{"compound": "KLa3Sc3AlO11", "space_group": "No. 9", "system": "neutral V_{K} defect, K-rich chemical potentials", "method": "ML-r2SCAN", "formation energy E_f [eV]": 4.06}